# A fitted model's guesses

Calculations on RuMnNbGe [#216] with ML-r2SCAN meta-GGA yield a ħω_p of 1.39 eV.
Calculations on TlZr [#221] with ML-r2SCAN meta-GGA yield a ħω_p of 5.01 eV.
With ML-r2SCAN meta-GGA, we obtain for Zn2Ag3K [#63] a ħω_p of 4.22 eV.
Calculations on Al4Ta2Ca [#139] with ML-r2SCAN meta-GGA yield a ħω_p of 3.95 eV.
Calculations on AuCu9Fe2 [#123] with ML-r2SCAN meta-GGA yield a ħω_p of 4.76 eV.
Calculations on SnTaS3 [Pnma] with ML-r2SCAN meta-GGA yield a ħω_p of 2.20 eV.
Calculations on UCeSbP2 [#107] with ML-r2SCAN meta-GGA yield a ħω_p of 1.72 eV.
With ML-r2SCAN meta-GGA, we obtain for Nb2V5 [P-1] a ħω_p of 3.62 eV.
With ML-r2SCAN meta-GGA, we obtain for TiNiPt4 [Cmmm] a ħω_p of 4.40 eV.
With ML-r2SCAN meta-GGA, we obtain for AlCu2NiSc4 [#166] a ħω_p of 4.07 eV.
Calculations on AlMgPd2 [#85] with ML-r2SCAN meta-GGA yield an unscreened plasma frequency ω_p from the r²SCAN functional of 7.04 eV.
With ML-r2SCAN meta-GGA, we obtain for Fe4Pd15Zn [P4/mmm] a ħω_p of 4.84 eV.
With ML-r2SCAN meta-GGA, we obtain for Ag4ZrSc5 [#123] a ħω_p of 3.75 eV.
Calculations on ScMg2Zn [Cmcm] with ML-r2SCAN meta-GGA yield a ħω_p of 3.85 eV.
With ML-r2SCAN meta-GGA, we obtain for Ga4Pt3RhBa2 [#115] a ħω_p of 3.93 eV.
Calculations on Ti4SnSb [I4mm] with ML-r2SCAN meta-GGA yield a ħω_p of 2.25 eV.